GaAs0.625Sb0.375/In0.0625Al0.9375P on a (001) InP substrate was studied in ML-HSE06 + spin-orbit coupling (remark: this method failed a lab check), where its VBO (GaAs0.625Sb0.375 relative to In0.0625Al0.9375P) equals 0.97 eV.
Hg0.5Cd0.5Se/CdS on ZnTe(110) was studied in ML-HSE06 + spin-orbit coupling (remark: this method failed a lab check), where its VBO (Hg0.5Cd0.5Se relative to CdS) equals 0.69 eV.
Within ML-HSE06 + spin-orbit coupling, GaSb/Al0.75Ga0.25As0.5Sb0.5 on InP(110) (remark: this method failed a lab check) is found to have a VBO (GaSb relative to Al0.75Ga0.25As0.5Sb0.5) of 0.87 eV.
Within ML-HSE06 + spin-orbit coupling, GaAs0.875P0.125/In0.6875Ga0.3125P on a (001) Zn0.875Cd0.125Se substrate (remark: this method failed a lab check) is found to have a VBO (GaAs0.875P0.125 relative to In0.6875Ga0.3125P) of 0.42 eV.
Within ML-HSE06 + spin-orbit coupling, In0.4375Al0.5625As0.5625Sb0.4375/Al0.625Ga0.375Sb on a (001) InAs substrate (remark: this method failed a lab check) is found to have a VBO (In0.4375Al0.5625As0.5625Sb0.4375 relative to Al0.625Ga0.375Sb) of -0.31 eV.
In0.125Ga0.875As0.6875P0.3125/ZnS0.25Se0.25Te0.5 on a (001) GaAs substrate was studied in ML-HSE06 + spin-orbit coupling (remark: this method failed a lab check), where its VBO (In0.125Ga0.875As0.6875P0.3125 relative to ZnS0.25Se0.25Te0.5) equals 0.16 eV.
Within ML-HSE06 + spin-orbit coupling, AlAs0.75P0.25/Al0.125Ga0.875As0.5625Sb0.4375 on a (001) GaAs substrate (remark: this method failed a lab check) is found to have a VBO (AlAs0.75P0.25 relative to Al0.125Ga0.875As0.5625Sb0.4375) of -1.24 eV.
In0.5Al0.5As0.9375P0.0625/Zn0.6875Mg0.3125S0.1875Se0.8125 on a (110) InP substrate was studied in ML-HSE06 + spin-orbit coupling (remark: this method failed a lab check), where its VBO (In0.5Al0.5As0.9375P0.0625 relative to Zn0.6875Mg0.3125S0.1875Se0.8125) equals 0.93 eV.
In0.5Ga0.5As/Al0.125Ga0.875As0.1875Sb0.8125 on a (001) InAs substrate was studied in ML-HSE06 + spin-orbit coupling (remark: this method failed a lab check), where its VBO (In0.5Ga0.5As relative to Al0.125Ga0.875As0.1875Sb0.8125) equals -0.32 eV.
Within ML-HSE06 + spin-orbit coupling, GaAs0.3125Sb0.6875/In0.25Al0.75As0.375Sb0.625 on a (001) GaP substrate (remark: this method failed a lab check) is found to have a VBO (GaAs0.3125Sb0.6875 relative to In0.25Al0.75As0.375Sb0.625) of 0.33 eV.
Within ML-HSE06 + spin-orbit coupling, InAs/In0.125Al0.4375Ga0.4375Sb on a (001) GaSb substrate (remark: this method failed a lab check) is found to have a VBO (InAs relative to In0.125Al0.4375Ga0.4375Sb) of -0.47 eV.
ZnTe/In0.4375Ga0.5625As0.5Sb0.5 on a (110) GaSb substrate was studied in ML-HSE06 + spin-orbit coupling (remark: this method failed a lab check), where its VBO (ZnTe relative to In0.4375Ga0.5625As0.5Sb0.5) equals -0.51 eV.